These calculated values have been blurred a little, so none is exact

At the approximate HSE06 level, a complex of N substituting for O and substitutional Sr on the Hf sublattice in Hf0.5Zr0.5O2 in hafnia's polar orthorhombic form, with Hf and Zr in alternate (001) planes shows a fixed-charge binding energy (q = +1) of 1.72 eV.

At the approximate HSE06 level, a complex of C occupying one Ge site and Ga substituting for Ge at nearest-neighbour separation in germanium shows a binding energy (positive if they attract) (Fermi level at the conduction band's bottom) of 0.02 eV.